Provenance: each value below was estimated by a machine-learned model emulating the named method, and none was calculated or measured. Some random noise has been added.

For the Ta(110)/baddeleyite-type HfO2(-111) interface after the addition of 5.7 atoms/nm² of N (remark: not checked against measurements), the work of separation (relaxed, with the impurity staying on whichever surface gives the lower energy) at the ML-estimated r2SCAN level of theory is about 1.13 J/m².
Method: ML-estimated r2SCAN; property: segregation energy; structure: an extra Ti atom between lattice sites where Pd meets Si(110) (remark: an idealized interface); value: -1.75 eV.
We report the ML-estimated r2SCAN segregation energy for a single Li interstitial at the interface of ZrSi on Ge(001) (remark: an idealized interface) as -1.0 eV.
The predicted bulk-to-interface segregation energy for Be at a site normally held by Si at the interface of Si(111) with an overlayer of Al (remark: an idealized interface), using ML-estimated r2SCAN, is about -1.4 eV.
The entry for one N atom in an interstitial position in the interfacial region of Pt/Ge(111) (remark: an idealized interface) records the ML-estimated r2SCAN segregation energy per atom (most stable interface position minus a position inside the semiconductor) as about -1.6 eV.
In this work, the binding energy (neutral pair relative to its separate neutral parts, positive if bound) for a vacancy left by a missing Ga atom paired with B on the Ga sublattice at nearest-neighbour distance in In0.5Ga0.5As, with In and Ga in alternate (001) planes (the real alloy is mostly random) at the ML-estimated HSE06 level is 0.80 eV.
Note that the ML-estimated r2SCAN+rVV10 relaxed adhesion energy (work per area to split the interface, minimized over which surface keeps the impurity) for a layer of W(110) on a substrate of B-ended CuAl2-type Mo2B(001) with 3.3 atoms/nm² of S sandwiched between them (remark: this method has passed no lab check, and failed one on pairs that react) is 2.15 J/m².
Applied to an interstitial Sc atom and one As atom in place of a host F atom on neighbouring sites in fluorite CaF2, ML-estimated HSE06 gives the defect binding energy (pair and separate parts all uncharged, positive means bound) as 4.61 eV.
At the ML-estimated HSE06 level, the complex binding energy (sum of the two neutral formation energies minus that of the neutral pair) for quartz-type GeO2 with a single Ca atom replacing Ge sitting right next to a single Bi atom replacing O is about 5.2 eV.
